Surrogate-model predictions

1. Al2O3 (C2/m), migration of interstitial W, θ-phase, charge +3: ML-estimated r2SCAN long-range migration barrier 1.72 eV
2. Ta (Im-3m), B migration by the vacancy mechanism, bcc, on Ta's site, paired with a vacancy of Ta: surrogate r2SCAN migration barrier 1.32 eV
3. Ge, Ge-site Na with an adjacent Ge vacancy [-1], diamond-cubic: surrogate r2SCAN migration enthalpy 1.55 eV
4. GaN (P63mc), Ru migration by the interstitial mechanism, wurtzite, charge 0: surrogate r2SCAN rate-limiting migration barrier 1.31 eV
5. ZrO2, mobile interstitial Zn with charge +2, tetragonal: estimated r2SCAN energy barrier for diffusion (excluding formation) 1.75 eV
6. zinc-blende ZnTe, substitutional Fe on the Zn sublattice diffusing with a Zn vacancy, q = -3: ML-HSE06 long-range migration barrier 1.33 eV
7. zinc-blende BAs, -1 state of the interstitial Br atom: surrogate r2SCAN migration barrier 1.53 eV
8. CaF2 (Fm-3m), interstitial S in the +2 charge state, fluorite-type: ML-estimated r2SCAN diffusion barrier 1.2 eV
9. Si2N2O (Cmc21), Ag interstitial carrying total charge +2, orthorhombic: ML-estimated r2SCAN diffusion barrier 0.71 eV
10. InP, Pt in interstitial configuration, q = 0, zinc-blende: ML-predicted r2SCAN hopping barrier for long-range diffusion 0.75 eV
11. rhombohedral LiTaO3, Cu on interstitial sites carrying total charge 0: ML-predicted r2SCAN diffusion barrier 0.69 eV
12. AlN (P63mc), Al-site Hf with an adjacent Al vacancy in charge state -2, wurtzite: surrogate r2SCAN energy barrier for diffusion (excluding formation) 2.69 eV
13. ZrN (Fm-3m), Bi_Zr with a neighbouring V_Zr, rock-salt: estimated r2SCAN migration barrier 4.08 eV
14. rhombohedral YOF, W atom at an interstitial site in the 0 charge state: ML-r2SCAN migration enthalpy 1.87 eV
15. LaAlO3 (R-3c), Hf interstitial with charge +2, rhombohedral: surrogate HSE06 migration barrier 1.77 eV
16. 4H-SiC, Co_int in charge state +3: ML-estimated r2SCAN migration barrier 3.19 eV
17. InGaZnO4, Co interstitial, q = 0, ordered crystalline: ML-predicted r2SCAN hopping barrier for long-range diffusion 0.43 eV
18. TiO2, Te_O-V_O pair in charge state +2, anatase: estimated HSE06 rate-limiting migration barrier 2.45 eV
19. silicon, Fe_Si–V_Si complex carrying total charge +1: ML-predicted HSE06 long-range migration barrier 1.4 eV
20. fcc Rh, Pt on Rh moving with a neighbouring V_Rh: ML-r2SCAN migration barrier 1.9 eV
21. zinc-blende CdTe, Zr on interstitial sites in the 0 charge state: ML-estimated r2SCAN long-range migration barrier 1.1 eV
22. C (Fd-3m), migration of interstitial I, diamond-cubic, charge +1: ML-r2SCAN migration barrier 5.91 eV
23. β-Ga2O3, interstitial In in the +1 charge state: estimated r2SCAN activation energy for migration 0.97 eV
24. ZnSe, +3 state of Fe in interstitial configuration, zinc-blende: surrogate r2SCAN energy barrier for diffusion (excluding formation) 0.77 eV